Machine-learning estimates, not calculations

zinc-blende gallium phosphide, Ga-vacancy-assisted migration of Ga-site Ca, net charge -4; estimated hybrid DFT (HSE06); migration barrier: 2.26 eV
hexagonal lanthanum oxide, Nb hopping between interstitial positions, singly positive; surrogate DFT (r2SCAN); migration barrier: 1.59 eV